- Mg3Ni3MoO8 [R-3m]: ML-r2SCAN+U E(VB) − E(VB−1) in the spin channel of the valence-band maximum 0.021 eV
- monoclinic O5RaSiV [C2/c]: ML-r2SCAN+U E(VB) − E(VB−1) in the spin channel of the valence-band maximum 0.013 eV